Estimates, from a fitted model

# ML-estimated hardness [GPa]; ML-estimated bulk modulus K [GPa]
SbTe, 0.75, 38
Mg3Ce10, 0.64, 25
Ba5Nd3Ag3S11, 2.17, 52
Sc0.83Yb0.17BO3, 9.0, 160
TmPtSn2, 3.06, 100
ScNi3C, 7.0, 170
MgSe6 [#221], 1.03, 22
VMo, 4.46, 220
ZnNbMoTe, 3.71, 110
VCr3Fe3Au3 [#225], 3.63, 160
NdHfTaTiNbC5, 21.8, 210
YCoB4, 20.6, 200
NaTi2O, 4.18, 100
EuInC2, 5.2, 62
Er6Mn4O17, 11.2, 190
BaCuSmTe3, 1.76, 38
BaS0.94Cr0.06O4, 2.00, 56
Eu0.4Sr0.6, 0.366, 13
Ca2Bi2Ir, 2.61, 55
ZrH2N2O6 [#164], 1.34, 25
ZrScTi2Ni2, 4.99, 110
NaGaGe, 2.70, 36
Gd2.985Nd0.015Sc1.99Cr0.01Ga3O12, 11.7, 160
Zr3SnSi2, 8.8, 130
HfZrTaVC4, 28.2, 260
SrYGe2Rh, 4.72, 70
Rb2AsLiS4, 1.27, 20
TaNbInMo, 4.20, 180
In0.1B1.9O3 [#36], 10.6, 73
Nb0.99Ti0.01C0.93, 19.3, 300
Cr0.2La0.8, 0.89, 32
CsRh3O5, 8.1, 120